Surrogate-model predictions

compound; method; remark; interfacial work of separation [J/m2]
orthorhombic perovskite-structured lanthanum gallate (100) covered by lead (111); ML-predicted r2SCAN+rVV10; this method failed a lab check: a work of adhesion's change between two substrates; 0.6
L12 ThRh₃ (111)/fcc gold (100) interface; ML-predicted r2SCAN+rVV10; -; 3.1
C2/m Nb2Se(100) on Fm-3m K2Te(110); ML-predicted r2SCAN+rVV10; this method failed a lab check: work of separation; 0.6
orthorhombic diniobium carbide (100)/anti-Ruddlesden–Popper Ca₄Bi₂O (001) interface; ML-predicted r2SCAN+rVV10; this method failed a lab check: work of separation; 1.9
cubic tantalum carbide (100)/pyrochlore bismuth iridate (100) interface; ML-predicted r2SCAN+rVV10; -; 2.1
cubic niobium monoxide (100)/cubic antiperovskite Ca₃PN (100) interface; ML-predicted r2SCAN+rVV10; this method failed a lab check: work of separation; 1.9
cubic SrTl (110)/hexagonal cadmium (101̄1) interface; ML-predicted r2SCAN+rVV10; -; 1.4
Pm-3m NiAl(110) on Fm-3m Ca(110); ML-predicted r2SCAN+rVV10; -; 1.8